A fitted model's guesses for real and hypothetical materials (not calculations)

Task: estimate the ML-r²SCAN+rVV10 with HSE06 band edges result for the NiAl(110)/BaO(110) interface.
Answer: n-type barrier height 0.31 eV